Task: estimate the ML-r2SCAN meta-GGA result for the (01-12) face of Y2Mg8CuGe4Pt6 (P-3m1).
Answer: E_vac − E_F 3.84 eV

Task: estimate the ML-r2SCAN meta-GGA result for the (511) face of zirconium germanide (ZrGe3) (Cmcm).
Answer: E_vac − E_F 4.39 eV